Within ML-r2SCAN + SOC, MoTeO6 in R-3 is found to have a valence spin splitting coefficient α of 0.0000 eV Å.
Within ML-r2SCAN, Sc4Ni3Ga in P4/mmm is found to have an interband ε2 (5 eV) of 9.9.
Within ML-r2SCAN+rVV10 with HSE06 band edges, selenium-site nitrogen (N(Se)) in RbBSe3 in P21/c (in the growth regime where the defect forms most readily) (remark: further charges may be stable) is found to have a formation energy with Fermi level at valence band top (charge +1) of 2.87 eV.
Within ML-r2SCAN, Co2BeSnSe4 in C2 is found to have a largest longitudinal g of 30 mV m/N.
V5W5Ge6 in Amm2 was studied in ML-r2SCAN, where its log moment slope with log volume equals 7.06.
Within ML-r2SCAN, LaNi3In2 in P-62m (remark: probably metallic, and in good metals electrons carry most of the heat) is found to have a minimum lattice thermal conductivity of 0.667 W/(m K).
Within ML-r2SCAN, W5Mo4Cr in P4/mmm is found to have a sunlight absorbed by an opaque piece of 36.4 %.
Within ML-r2SCAN, Ba2Ir2Al in Immm is found to have a states at Fermi level with spin-orbit coupling of 0.481 per eV per atom.